# A fitted model's guesses for possibly hypothetical materials (not simulated directly)

CHgPO4 (P-42_1m, #113), at 300 K by ML-r2SCAN+rVV10 => percentage contribution of tunneling to thermal conductivity 18.1